Rough figures, taken from calculations and perturbed at random

With approximate r2SCAN, we obtain for the interstitial Ge atom carrying total charge 0 in orthorhombic Si2N2O an activation energy for migration (along [0 0 1]) of 0.89 eV.
Calculations on Sn migration by the vacancy mechanism in SiC (P63mc) (4H, on Si's site, paired with a vacancy of Si, charge -2, unpaired electrons: 2) with approximate r2SCAN yield a migration enthalpy (within the (0 0 1) plane) of 2.44 eV.
With approximate r2SCAN, we obtain for mobile interstitial As with charge -1 in GaP (zinc-blende) a hopping barrier for long-range diffusion (in all three dimensions) of 1.13 eV.
With approximate r2SCAN, we obtain for diffusing Zr interstitials in the +2 charge state in Al2O3 (corundum) a migration barrier (along [0 0 1]) of 2.43 eV.
Calculations on interstitial As diffusion in MoS2 (P63/mmc) (bulk 2H, charge +1, unpaired electrons: 2) with approximate r2SCAN (remark: r2SCAN's barrier changed by -0.21 eV from the smaller supercell to the larger, so it may not be converged in the cell's size; If the spin changes on the way, to 0 unpaired electrons, the barrier in r2SCAN could be as low as 0.26 eV; If the spin changes on the way, to 0 unpaired electrons, the barrier in HSE06 could be as low as 0.18 eV) yield a hopping barrier for long-range diffusion (within the (0 0 1) plane) of 0.8 eV.
Calculations on the 0 state of the interstitial Ni atom in garnet Y3Al5O12 with approximate HSE06 yield a rate-limiting migration barrier (in all three dimensions) of 0.72 eV.
With approximate r2SCAN, we obtain for vacancy-mediated Ni diffusion in ZnS (F-43m) (zinc-blende, on Zn's site, paired with a vacancy of Zn, charge -2, unpaired electrons: 2) a migration barrier (in all three dimensions) of 1.71 eV.
Calculations on vacancy-assisted Na on Ca sites (with V_Ca) in charge state -3 in CaF2 (Fm-3m) (fluorite-type) with approximate r2SCAN (remark: The guest and the vacancy have formal charges of one sign, so they may repel, and be kept together only by the definition) yield an activation energy for migration (in all three dimensions) of 1.37 eV.
With approximate r2SCAN, we obtain for migration of interstitial B in ZrSiO4 (I41/amd) (zircon-type, charge +3) a migration barrier (along [0 0 1]) of 0.03 eV.
With approximate r2SCAN, we obtain for the 0 state of Pt interstitial in wurtzite AlN a migration barrier (within the (0 0 1) plane) of 1.35 eV.
With approximate HSE06, we obtain for the Pd interstitial with charge 0 in bulk 2H-WS2 a hopping barrier for long-range diffusion (within the (0 0 1) plane) of 0.46 eV.
With approximate r2SCAN, we obtain for O migration by the interstitial mechanism in WSe2 (P63/mmc) (bulk 2H, charge 0) a long-range migration barrier (within the (0 0 1) plane) of 2.32 eV.
Calculations on Ga_Zn–V_Zn pair [-1] in ZnO (P63mc) (wurtzite) with approximate r2SCAN yield a long-range migration barrier (within the (0 0 1) plane) of 1.53 eV.
With approximate HSE06, we obtain for Cr atom at an interstitial site carrying total charge +3 in BeO (P63mc) (wurtzite, unpaired electrons: 3) a migration energy (within the (0 0 1) plane) of 2.52 eV.
With approximate r2SCAN, we obtain for the +2 state of Ca on interstitial sites in GeO2 (rutile) a kinetic barrier to long-range diffusion (along [0 0 1]) of 0.2 eV.
Calculations on the interstitial Sn atom with charge +2 in Ge (diamond-cubic) with approximate r2SCAN yield a diffusion barrier (in all three dimensions) of 0.92 eV.